Note: every value here is a machine-learned estimate of the named method's result; none was calculated or measured. Some random noise has been added.

Our ML-estimated r2SCAN estimate of the best-site segregation energy for substitutional P at the buried interface of TaS2-covered Si (100) (remark: an idealized interface) is -0.74 eV.
ML-estimated r2SCAN predicts the relaxed separation energy per unit area for an interface holding 1.0e15 O atoms per square centimetre between In (101) and HfSi (111) (FeB type) (remark: not checked against measurements) to be 0.4 J m⁻².
The predicted bulk-to-interface transfer energy (dopant energy at the best interface site minus that in the semiconductor) for Ge occupying one Si site at the Hf2Cu/Si (100) interface (remark: an idealized interface), using ML-estimated r2SCAN, is 0.0 eV.
For the Cl–Fe complex (Cl_i–Fe_i) in wurtzite BeO (P6_3mc, no. 186), the binding energy Eb (neutral pair from neutral constituents, energy released on pairing) at the ML-estimated HSE06 level of theory is 4.3 eV.
In the case of the Pt (001)/Li2O (110) (antifluorite type) stack with H at a coverage of 0.58 ML between the layers (remark: this method failed a lab check: a work of adhesion's change between two substrates), the interfacial work of separation from ML-estimated r2SCAN+rVV10 is about 1.4 J m⁻².
ML-estimated HSE06 | a dopant-vacancy complex of composition Mg3V in Si with a single Mn interstitial attached (remark: all defects neutral) | binding energy of the added interstitial | 2.8 eV
We report the ML-estimated HSE06 incremental binding energy (separate cluster and interstitial minus the combined complex, all neutral) for a vacancy whose nearest neighbours include two Bi in diamond cubic Si with a single N interstitial attached as 2.8 eV.
The ML-estimated r2SCAN functional places the relaxed work of separation for a layer of In (101) on a substrate of YF3 (111) (β-YF3 type) with F at a coverage of 1/2 ML sandwiched between them (remark: not checked against measurements) at 0.9 J m⁻².
Our ML-estimated r2SCAN estimate of the interface segregation energy (lowest-energy interface site minus semiconductor bulk site) for an interstitial Li atom at the interface of RhSn2 on Si (100) (remark: an idealized interface) is -0.8 eV.
The relaxed work of separation (cost per unit area of detaching the film, with the impurity on the more favourable face) that ML-estimated r2SCAN assigns to the interface between Ni (111) and Ta-terminated TaN (0001) (ε-TaN structure) containing 8.6 atoms of N per square nanometre (remark: not checked against measurements) is about 2.8 J m⁻².
Property: segregation energy; system: a single Sn atom replacing Si in the interfacial region of Hf/Si (100) (remark: an idealized interface); ML-estimated r2SCAN value: -0.2 eV.
